Approximate values: calculated results with some random noise added.

The approximate r2SCAN+rVV10 with HSE06 band edges ΔEv (WS₂ relative to WSTe) for WSTe on WS2 (remark: this method failed a lab check: barrier for holes) is about -1.11 eV.
Applied to a vertical SnO/phosphorene heterostructure of monolayers (remark: this method failed a lab check: barrier for holes), approximate r2SCAN+rVV10 with HSE06 band edges gives the ΔEv (phosphorene relative to SnO) as about 1.00 eV.
In this work, the ΔEv (PbI₂ relative to SnSe₂) for SnSe2 on PbI2 (remark: this method failed a lab check: barrier for holes) at the approximate r2SCAN+rVV10 with HSE06 band edges level is about -0.08 eV.
Modelling a vertical BiI₃/PtSTe heterostructure of monolayers (remark: this method failed a lab check: barrier for holes) with approximate r2SCAN+rVV10 with HSE06 band edges, one finds that the ΔEv (PtSTe relative to BiI₃) is 1.7 eV.
For a system consisting of a vertical SnSe₂/antimonene heterostructure of monolayers (remark: unreliable, as it has next to no gap; this method failed a lab check: barrier for holes), the approximate r2SCAN+rVV10 with HSE06 band edges ΔEv (antimonene relative to SnSe₂) is about 0.55 eV.
The approximate r2SCAN+rVV10 with HSE06 band edges number for the ΔEv (SnS relative to PtTeSe) of a vertical PtTeSe/SnS heterostructure of monolayers (remark: this method failed a lab check: barrier for holes) is 0.2 eV.
The approximate r2SCAN+rVV10 with HSE06 band edges functional places the ΔEv (GeS relative to MoSi₂N₄) for a vertical MoSi₂N₄/GeS heterostructure of monolayers (remark: this method failed a lab check: barrier for holes) at about 0.20 eV.
We consider a vertical ZrSe₂/HfSeS heterostructure of monolayers (remark: this method failed a lab check: barrier for holes), for which the approximate r2SCAN+rVV10 with HSE06 band edges ΔEv (HfSeS relative to ZrSe₂) is -0.47 eV.
With approximate r2SCAN+rVV10 with HSE06 band edges, the ΔEv (ZrSe₃ relative to In₂Se₃-oct) for a vertical In2Se3-oct/ZrSe₃ heterostructure of monolayers (remark: unreliable, as it has next to no gap; this method failed a lab check: barrier for holes) is about 0.47 eV.
In approximate r2SCAN+rVV10 with HSE06 band edges, the ΔEv (CdBr₂ relative to YOBr) associated with a vertical YOBr/CdBr₂ heterostructure of monolayers (remark: this method failed a lab check: barrier for holes) is about 0.19 eV.
When a vertical PtS₂/PtSe₂ heterostructure of monolayers (remark: this method failed a lab check: barrier for holes) is treated with approximate r2SCAN+rVV10 with HSE06 band edges, the ΔEv (PtSe₂ relative to PtS₂) is 1.4 eV.
As for MoSTe on HfSe2 (remark: unreliable, as it has next to no gap; this method failed a lab check: barrier for holes), the ΔEv (HfSe₂ relative to MoSTe) with approximate r2SCAN+rVV10 with HSE06 band edges comes out at -1.2 eV.
For a system consisting of a vertical InSe/ZrNCl heterostructure of monolayers (remark: this method failed a lab check: barrier for holes), the approximate r2SCAN+rVV10 with HSE06 band edges ΔEv (ZrNCl relative to InSe) is -0.89 eV.
As for a vertical PtSTe/GaSe heterostructure of monolayers (remark: this method failed a lab check: barrier for holes), the ΔEv (GaSe relative to PtSTe) with approximate r2SCAN+rVV10 with HSE06 band edges comes out at -1.7 eV.
When a vertical MoSTe/SnS₂ heterostructure of monolayers (remark: unreliable, as it has next to no gap; this method failed a lab check: barrier for holes) is treated with approximate r2SCAN+rVV10 with HSE06 band edges, the ΔEv (SnS₂ relative to MoSTe) is about -1.7 eV.
